Rough figures, taken from calculations and perturbed at random.

Within approximate DFT-HSE06, the pairing energy for neutral pair from neutral constituents (energy released on pairing) for the N-N pair (Nᵢ–Nᵢ) in wurtzite aluminum nitride (P6₃mc, no. 186) comes to 2.1 eV.
Turning to the P-Ca pair (PN–CaGa) in wurtzite gallium nitride (P6₃mc, no. 186) (remark: Ca_Ga–P_N can rearrange into a lower defect), the approximate DFT-HSE06 (0/−) acceptor level below the conduction band amounts to about 1.70 eV.
Approximate r2SCAN+rVV10 with HSE06 band edges CBO (LiAlSi − Ba₂ZnO₃) for half-Heusler LiAlSi(110) grown on monoclinic Ba₂ZnO₃(010): about -3.6 eV.
As for a (20-21) grain boundary in Ru with O at interstitial site 1, C at interstitial site 3 and substitutional F at the expanded site, the segregation energy normalised per defect with approximate r2SCAN (Ansatz, relaxing) comes out at -1.8 eV.
Next is interstitial Si (Siᵢ) diffusion in polar orthorhombic hafnia (Pca2₁, no. 29, net charge 0), where approximate DFT-HSE06 puts the energy barrier for migration along [0 0 1] at 1.40 eV.
Our approximate r2SCAN (VASP, relaxed) estimate of the segregation energy E_seg from the bulk for the Se-for-Si substitution in layer 5 of a-Ti₀.₅₀(Si,Ge)0.50/Si₀.₅Ge₀.₅ interface sample 2 (site 1, NN: 2 Ge + 2 Si) is about -0.3 eV.
Result for tetragonal YSi₂(001) on top of orthorhombic Sr₃As₄(110) (remark: this method failed a lab check: a barrier's change between two metals on one substrate), approximate r2SCAN+rVV10 with HSE06 band edges level, ΦBp: 1.22 eV.
According to approximate r2SCAN+rVV10 with HSE06 band edges, the CBO (LaOBr − BiTeI) for the LaOBr/BiTeI vdW heterojunction equals about 2.9 eV.
